Estimates from a network trained on simulations for known or invented materials (not calculations):

We ran ML-HSE06+D3 on a neutral S vacancy in SnS (Cmcm) (S-rich) and found that its formation energy is 2.22 eV. When a neutral W vacancy in CaWO4 (P2/c) (W-rich) is calculated with ML-r²SCAN, the formation energy is 13.53 eV. We ran ML-r2SCAN+U on a neutral missing Cl atom in LiFe3O2Cl6 (P-3m1) (in the chlorine-rich limit) and found that its formation energy is 2.05 eV. We ran ML-r²SCAN on a neutral missing O atom in Zn11Fe2O14 (P21) (in the oxygen-rich limit) and found that its formation energy is 3.81 eV. When a neutral missing Y atom in YNbS4 (C2/c) (in the yttrium-rich limit) is calculated with ML-r²SCAN, the formation energy is 8.49 eV. When a neutral Ni vacancy in BaNiC2 (Amm2) (Ni-rich) is calculated with ML-r²SCAN, the formation energy is 1.16 eV. We ran ML-r²SCAN on a neutral missing Al atom in ThPdAl4 (Cmcm) (in the aluminum-rich limit) and found that its formation energy is 1.32 eV. We ran ML-r²SCAN on a neutral P vacancy in La3Si4P4Ru8 (P4/mmm) (P-rich) and found that its formation energy is 3.38 eV. We ran ML-r2SCAN+rVV10 on a neutral missing Pr atom in PrAsTe (P4/nmm) (in the praseodymium-rich limit) and found that its formation energy is 6.91 eV. When a neutral missing S atom in Zr3Ti3C4S4 (R3m) (in the sulfur-rich limit) is calculated with ML-r²SCAN, the formation energy is 2.75 eV. We ran ML-r2SCAN+rVV10 on a neutral Ag vacancy in AgBiTeSe (I212121) (Ag-rich) and found that its formation energy is 0.36 eV. When a neutral missing Rh atom in MoRh6Sn (P4/mmm) (in the rhodium-rich limit) is calculated with ML-r²SCAN, the formation energy is 1.84 eV. We ran ML-r²SCAN on a neutral missing Mg atom in ErMg2Ge2 (P4/nmm) (in the magnesium-rich limit) and found that its formation energy is 0.24 eV. When a neutral missing Zn atom in CuZn3InS5 (P1) (in the zinc-rich limit) is calculated with ML-r2SCAN+rVV10, the formation energy is 2.75 eV. When a neutral missing La atom in LaNi4Si4 (I4/m) (in the lanthanum-rich limit) is calculated with ML-r²SCAN, the formation energy is 3.93 eV. We ran ML-r²SCAN on a neutral missing S atom in Ca8Hg3Pt21S32 (P4/mmm) (in the sulfur-rich limit) and found that its formation energy is 2.33 eV. We ran ML-r2SCAN+rVV10 on a neutral missing Se atom in Ag2BeSnSe4 (P1) (in the selenium-rich limit) and found that its formation energy is 1.51 eV. When a neutral missing N atom in Ca10Mn2P5N5 (Pbcm) (in the nitrogen-rich limit) is calculated with ML-r²SCAN, the formation energy is 2.39 eV. When a neutral missing Se atom in Pb2SeS3 (Cm) (in the selenium-rich limit) is calculated with ML-r2SCAN+rVV10, the formation energy is 0.88 eV. We ran ML-r²SCAN on a neutral missing Ni atom in Fe3Ni (Cmmm) (in the nickel-rich limit) and found that its formation energy is 2.01 eV. We ran ML-r²SCAN on a neutral missing O atom in La2Zr8O19 (P-4m2) (in the oxygen-rich limit) and found that its formation energy is 5.27 eV. When a neutral missing Bi atom in Ag3BiCo2O6 (C2/m) (in the bismuth-rich limit) is calculated with ML-r²SCAN, the formation energy is 4.67 eV. When a neutral missing Sc atom in ScPt5Al2 (I4/mmm) (in the scandium-rich limit) is calculated with ML-r²SCAN, the formation energy is 4.22 eV. We ran ML-r²SCAN on a neutral missing Pb atom in PdPb (Cmcm) (in the lead-rich limit) and found that its formation energy is 1.42 eV.